# Approximate values from a learned model for possibly hypothetical materials (not first-principles results)

Compound, Symmetry, System, Method, Remark, Result
CaV2O4, Pmna, "(010) surface, from the bulk band edges", ML-DFT-r2SCAN, -, ionization energy 3.18 eV
In(001) (I4/mmm) on a KTaO3(100) (Pm-3m) substrate, -, -, ML-r2SCAN+rVV10 with HSE06 band edges, this method failed a lab check, electron barrier -0.02 eV
Hf2V3N4, P4/mbm, "neutral N vacancy, N-rich", ML-DFT-r2SCAN, -, formation energy 2.54 eV
amorphous Zn41Ge21W20Ga18 oxide, -, -, ML-r2SCAN+rVV10, a learned potential made the glass, density 5.46 g/cm³